Estimated by a model fitted to DFT

silicon, Au_Si-Au_Si pair
functional: surrogate HSE06
binding energy (positive if they attract) (Au_Si(-1) + Au_Si(-1) → Au_Si–Au_Si(-2)): 1.27 eV